Predictions of a model fitted to DFT for real and hypothetical materials:

compound, symmetry, functional, m_h* [m_0]
CsRb₂InPdF₈, "P4/mbm, no. 127", ML-DFT-r2SCAN, 10.1
Ba2GeO3, Amm2, ML-DFT-r2SCAN, 0.88
Cs₃Ca₂Y₃Se₃S₂O₁₀, "P4/nmm, no. 129", ML-DFT-r2SCAN, 1.66
C₆H₁₂F₆Ba₂OSi, "P2₁, no. 4", ML-r2SCAN+rVV10, 10.8
AgYGeS3, Pnma, ML-DFT-r2SCAN, 1.03
Ca₂Co₄As₆O₂₁, "Pmmn, no. 59", ML-DFT-r2SCAN, 21.6
RbTl₂ClF₂, "P2₁/m, no. 11", ML-r2SCAN+rVV10, 1.90
GdTiB₃O₈, "I4̄m2, no. 119", ML-DFT-r2SCAN, 3.4